Output of a DFT surrogate for real and hypothetical materials.

Calculations on As on the Se site in rhombohedral Mg2P2Se6 (R-3) with ML-r2SCAN+rVV10 with HSE06 band edges (remark: further charges may be stable) yield a transition level below conduction band (0/-1) of 1.82 eV.